A fitted model's guesses for materials that may not exist (not calculations):

| Crystal | Symmetry | Functional | Product of bulk resistivity and mean free path (ρ<sub>0λ</sub>) along the optimal axis [×10⁻¹⁶ Ω m²] |
|---|---|---|---|
| NaNbN | P2/m, no. 10 | ML-r²SCAN+rVV10 | 11.9 |
| La<sub>6</sub>GaBi<sub>2</sub> | Immm, no. 71 | ML-DFT-r2SCAN | 36.5 |
| Y<sub>4</sub>Rh<sub>3</sub>Au | P4/mmm, no. 123 | ML-DFT-r2SCAN | 11.9 |
| Y2TmGe6P12 | I4/mmm | ML-DFT-r2SCAN | 30.1 |
| PrZn<sub>2</sub>Cu<sub>9</sub> | P6<sub>3</sub>/mmc, no. 194 | ML-DFT-r2SCAN | 10.9 |
| Ti<sub>2</sub>RuPt<sub>8</sub> | C2/m, no. 12 | ML-DFT-r2SCAN | 13.7 |
| Hf<sub>4</sub>ZrPt<sub>5</sub> | P4/mmm, no. 123 | ML-DFT-r2SCAN | 7.4 |
| Ga2Ir3Zn6 | P-1 | ML-DFT-r2SCAN | 14.4 |
| YCoIn<sub>6</sub> | P-62m, no. 189 | ML-DFT-r2SCAN | 19.9 |
| SrLaAl<sub>2</sub>As<sub>2</sub> | P-3m1, no. 164 | ML-DFT-r2SCAN | 19.0 |
| Zn<sub>3</sub>HfSe<sub>4</sub> | Amm2, no. 38 | ML-DFT-r2SCAN | 31.7 |
| Y<sub>3</sub>LaMn<sub>2</sub>Ir<sub>2</sub>O<sub>12</sub> | P1, no. 1 | ML-r²SCAN+U | 181 |
| CoNi<sub>4</sub>Ba<sub>4</sub> | I4/mmm, no. 139 | ML-DFT-r2SCAN | 27.7 |
| Sr<sub>2</sub>Al<sub>10</sub>Cu<sub>4</sub>PdPt<sub>2</sub> | I-4m2, no. 119 | ML-DFT-r2SCAN | 12.5 |
| Dy<sub>6</sub>Co<sub>2</sub>Ga | Immm, no. 71 | ML-DFT-r2SCAN | 31.4 |
| BaSrPtAg | R3m | ML-r²SCAN+rVV10 | 21.9 |